Neural-network predictions for possibly hypothetical materials.

compound, method, remark, result
"Ga₀.₅In₀.₅P/Ge₀.₉₀₆₂₅Si₀.₀₉₃₇₅, pseudomorphic on GaAs(001)", ML-HSE06+SOC, this method failed a lab check, conduction band offset E_c(Si₀.₀₉₃₇₅Ge₀.₉₀₆₂₅) − E_c(In₀.₅Ga₀.₅P) -0.2 eV
In0.4375Ga0.5625P/In0.625Al0.375P on GaAs(001), ML-HSE06+SOC, this method failed a lab check, conduction band offset E_c(In₀.₆₂₅Al₀.₃₇₅P) − E_c(In₀.₄₃₇₅Ga₀.₅₆₂₅P) 0.1 eV
"AlP₀.₀₆₂₅As₀.₉₃₇₅/Al₀.₅In₀.₅P, pseudomorphic on InP(110)", ML-HSE06+SOC, this method failed a lab check, conduction band offset E_c(In₀.₅Al₀.₅P) − E_c(AlAs₀.₉₃₇₅P₀.₀₆₂₅) -0.1 eV
"Ga₀.₅In₀.₅P/MgSe₀.₃₁₂₅S₀.₆₈₇₅, pseudomorphic on InP(001)", ML-HSE06+SOC, this method failed a lab check, conduction band offset E_c(MgS₀.₆₈₇₅Se₀.₃₁₂₅) − E_c(In₀.₅Ga₀.₅P) 0.7 eV
"Al₀.₇₅In₀.₂₅As/Al₀.₆₂₅Ga₀.₃₇₅As₀.₅₆₂₅P₀.₄₃₇₅, pseudomorphic on GaAs₀.₅Sb₀.₅(001)", ML-HSE06+SOC, this method failed a lab check, conduction band offset E_c(Al₀.₆₂₅Ga₀.₃₇₅As₀.₅₆₂₅P₀.₄₃₇₅) − E_c(In₀.₂₅Al₀.₇₅As) -0.3 eV
"Ga₀.₉₃₇₅Al₀.₀₆₂₅P/Al₀.₆₈₇₅Ga₀.₃₁₂₅As₀.₅₆₂₅P₀.₄₃₇₅, pseudomorphic on GaP(001)", ML-HSE06+SOC, this method failed a lab check, conduction band offset E_c(Al₀.₆₈₇₅Ga₀.₃₁₂₅As₀.₅₆₂₅P₀.₄₃₇₅) − E_c(Al₀.₀₆₂₅Ga₀.₉₃₇₅P) -0.4 eV
"Al₀.₅In₀.₅P/CdSe₀.₁₈₇₅S₀.₈₁₂₅, pseudomorphic on GaAs(110)", ML-HSE06+SOC, this method failed a lab check, conduction band offset E_c(CdS₀.₈₁₂₅Se₀.₁₈₇₅) − E_c(In₀.₅Al₀.₅P) -0.8 eV
ZnSe/In0.25Al0.0625Ga0.6875As0.75Sb0.25 on ZnSe(001), ML-HSE06+SOC, this method failed a lab check, conduction band offset E_c(In₀.₂₅Al₀.₀₆₂₅Ga₀.₆₈₇₅As₀.₇₅Sb₀.₂₅) − E_c(ZnSe) -0.2 eV
"Ga₀.₆₂₅In₀.₃₇₅As/In₀.₄₃₇₅Al₀.₅₆₂₅As₀.₁₈₇₅P₀.₈₁₂₅, pseudomorphic on InP(110)", ML-HSE06+SOC, this method failed a lab check, conduction band offset E_c(In₀.₄₃₇₅Al₀.₅₆₂₅As₀.₁₈₇₅P₀.₈₁₂₅) − E_c(In₀.₃₇₅Ga₀.₆₂₅As) 0.7 eV
"GaP₀.₆₂₅As₀.₃₇₅/Ga₀.₆₂₅Al₀.₃₇₅P, pseudomorphic on GaAs(001)", ML-HSE06+SOC, this method failed a lab check, conduction band offset E_c(Al₀.₃₇₅Ga₀.₆₂₅P) − E_c(GaAs₀.₃₇₅P₀.₆₂₅) -0.3 eV
"InP₀.₉₃₇₅As₀.₀₆₂₅/AlSb₀.₄₃₇₅As₀.₅₆₂₅, pseudomorphic on In₀.₇₅Al₀.₂₅As(001)", ML-HSE06+SOC, this method failed a lab check, conduction band offset E_c(AlAs₀.₅₆₂₅Sb₀.₄₃₇₅) − E_c(InAs₀.₀₆₂₅P₀.₉₃₇₅) 0.6 eV
"Zn₀.₆₈₇₅Mg₀.₃₁₂₅O/Ga₀.₉₃₇₅In₀.₀₆₂₅N, pseudomorphic on ZnO(0001)", ML-HSE06+SOC, this method failed a lab check, conduction band offset E_c(In₀.₀₆₂₅Ga₀.₉₃₇₅N) − E_c(Mg₀.₃₁₂₅Zn₀.₆₈₇₅O) -0.3 eV
"GaSb₀.₈₁₂₅As₀.₁₈₇₅/Ga₀.₂₅Al₀.₇₅Sb, pseudomorphic on InP(001)", ML-HSE06+SOC, this method failed a lab check, conduction band offset E_c(Al₀.₇₅Ga₀.₂₅Sb) − E_c(GaAs₀.₁₈₇₅Sb₀.₈₁₂₅) 0.1 eV
"InSb/In₀.₄₃₇₅Al₀.₅Ga₀.₀₆₂₅As, pseudomorphic on InP(001)", ML-HSE06+SOC, this method failed a lab check, conduction band offset E_c(In₀.₄₃₇₅Al₀.₅Ga₀.₀₆₂₅As) − E_c(InSb) 0.1 eV
"GaSb₀.₁₂₅As₀.₈₇₅/In₀.₃₇₅Al₀.₆₂₅As₀.₄₃₇₅Sb₀.₅₆₂₅, pseudomorphic on GaAs(001)", ML-HSE06+SOC, this method failed a lab check, conduction band offset E_c(In₀.₃₇₅Al₀.₆₂₅As₀.₄₃₇₅Sb₀.₅₆₂₅) − E_c(GaAs₀.₈₇₅Sb₀.₁₂₅) 0.2 eV
"GaSb/In₀.₆₂₅Ga₀.₃₇₅As₀.₁₂₅P₀.₈₇₅, pseudomorphic on AlAs₀.₃₇₅Sb₀.₆₂₅(001)", ML-HSE06+SOC, this method failed a lab check, conduction band offset E_c(In₀.₆₂₅Ga₀.₃₇₅As₀.₁₂₅P₀.₈₇₅) − E_c(GaSb) -0.5 eV
"GaAs/Al₀.₈₇₅Ga₀.₁₂₅As₀.₆₂₅Sb₀.₃₇₅, pseudomorphic on AlAs₀.₂₅P₀.₇₅(001)", ML-HSE06+SOC, this method failed a lab check, conduction band offset E_c(Al₀.₈₇₅Ga₀.₁₂₅As₀.₆₂₅Sb₀.₃₇₅) − E_c(GaAs) -0.3 eV
"ZnO/Ga₀.₉₃₇₅Al₀.₀₆₂₅N, pseudomorphic on GaN(0001)", ML-HSE06+SOC, this method failed a lab check, conduction band offset E_c(Al₀.₀₆₂₅Ga₀.₉₃₇₅N) − E_c(ZnO) 0.4 eV
"Ga₀.₈₁₂₅In₀.₁₈₇₅Sb/In₀.₁₂₅Al₀.₈₇₅As₀.₃₇₅Sb₀.₆₂₅, pseudomorphic on GaSb(001)", ML-HSE06+SOC, this method failed a lab check, conduction band offset E_c(In₀.₁₂₅Al₀.₈₇₅As₀.₃₇₅Sb₀.₆₂₅) − E_c(In₀.₁₈₇₅Ga₀.₈₁₂₅Sb) 0.4 eV
Zn0.9375Cd0.0625S0.625Te0.375/GaAs0.3125P0.6875 on GaAs(001), ML-HSE06+SOC, this method failed a lab check, conduction band offset E_c(GaAs₀.₃₁₂₅P₀.₆₈₇₅) − E_c(Zn₀.₉₃₇₅Cd₀.₀₆₂₅S₀.₆₂₅Te₀.₃₇₅) 0.0 eV
"InSb₀.₂₅As₀.₇₅/Al₀.₁₈₇₅Ga₀.₈₁₂₅As₀.₂₅Sb₀.₇₅, pseudomorphic on InAs(001)", ML-HSE06+SOC, this method failed a lab check, conduction band offset E_c(Al₀.₁₈₇₅Ga₀.₈₁₂₅As₀.₂₅Sb₀.₇₅) − E_c(InAs₀.₇₅Sb₀.₂₅) 0.7 eV
"CdSe₀.₁₂₅S₀.₈₇₅/AlAs, pseudomorphic on In₀.₈₁₂₅Ga₀.₁₈₇₅As(001)", ML-HSE06+SOC, this method failed a lab check, conduction band offset E_c(AlAs) − E_c(CdS₀.₈₇₅Se₀.₁₂₅) 0.7 eV
"Mg₀.₂₅Zn₀.₇₅Se/MgS, pseudomorphic on InP(110)", ML-HSE06+SOC, this method failed a lab check, conduction band offset E_c(MgS) − E_c(Zn₀.₇₅Mg₀.₂₅Se) 0.6 eV
"AlP₀.₄₃₇₅As₀.₅₆₂₅/Al₀.₃₇₅In₀.₆₂₅P, pseudomorphic on AlAs₀.₈₇₅Sb₀.₁₂₅(001)", ML-HSE06+SOC, this method failed a lab check, conduction band offset E_c(In₀.₆₂₅Al₀.₃₇₅P) − E_c(AlAs₀.₅₆₂₅P₀.₄₃₇₅) 0.4 eV